crystal & symmetry & method & first-moment Debye temperature [K] \\
\hline
Sr3EuRhO6 & R-3c, #167 & ML-r²SCAN & 528 \\
K2AuSb & Cmcm & ML-r2SCAN+rVV10 & 176 \\
Ge8Se7Te & P-1 & ML-r2SCAN+rVV10 & 249 \\
Zr11V3Ga3Cu & P4mm, #99 & ML-r²SCAN & 279 \\
GaIn4P5 & Imm2, #44 & ML-r²SCAN & 409 \\
MgCr2S4 (magnesium thiochromite) & Fd-3m, #227 & ML-r²SCAN & 492 \\
TbPdSb & F-43m, #216 & ML-r²SCAN & 229 \\
Ca3V2O8 (calcium orthovanadate) & C2/c, #15 & ML-r²SCAN & 717 \\
Be2ZnCdTeSe3 & Cc, #9 & ML-r2SCAN+rVV10 & 410 \\
AgYO2 & I2_12_12_1, #24 & ML-r²SCAN & 511 \\
Ce3Mn4Nb6Si6B & P4/nmm, #129 & ML-r²SCAN & 428 \\
Pr4Ni25 & P6/mmm, #191 & ML-r²SCAN & 342 \\